Surrogate-model predictions for possibly hypothetical materials (not first-principles results)

Task: estimate the ML-r²SCAN+U shifted to the HSE06 gap result for Hf2Ta3Ga3SbO18 (P1).
Answer: predicted onset–gap separation (E_onset − E_gap) 0.14 eV

Q: What does ML-r²SCAN+rVV10 and r²SCAN give for Sc(HZrO2)3 (R-3c)?
A: The polaron binding energy for electrons is 249 meV.

Q: What does ML-HSE give for the (122) surface of Ba4Ti2TePbO12 (Pmm2) (from the bulk band edges)?
A: The conduction band minimum below the vacuum level is 2.1 eV.

Task: estimate the ML-r²SCAN result for Li3LaU2N6 (R3m).
Answer: ΔE_f with SOC -1.3 eV per atom

Task: estimate the ML-r²SCAN result for Mg7ZrCd6Rh4 (Cm).
Answer: ρ × λ (best axis) 16 ×10⁻¹⁶ Ω m²

Task: estimate the ML-r²SCAN result for Pr2Sc9Zn5BiAu3 (Cmcm).
Answer: interband contribution to ε_2 at 3 eV 11

Task: estimate the ML-r²SCAN result for Zr12Bi2CN10 (Pm).
Answer: interband contribution to ε_2 at 3 eV 8

Task: estimate the ML-r²SCAN result for Ba3Mo2O9(11-23) (R-3m).
Answer: azimuthally averaged tensile surface stress 0.5 N/m

Task: estimate the ML-r²SCAN result for Ca3Ir2Si4 (C2/m).
Answer: reflectance R(λ_dip) 38 %

Q: What does ML-r²SCAN give for Sc(TeO3)Cl (Pnna)?
A: The predicted spin-orbit-corrected direct band-gap energy is 4.1 eV.

Task: estimate the ML-r²SCAN result for Ca2ZrTiO6 (Fm-3m).
Answer: predicted derivative of the band gap with respect to ln V -2.6 eV

Q: What does ML-r²SCAN give for a neutral As vacancy in RhAs (P63/mmc) (As-rich)?
A: The change in net magnetisation is 0.0 Bohr magnetons.